Estimated by a model fitted to DFT

[ML-predicted r2SCAN+rVV10] Ti3B4(001) on YCu5(10-10): interfacial work of separation = 3.3 J/m²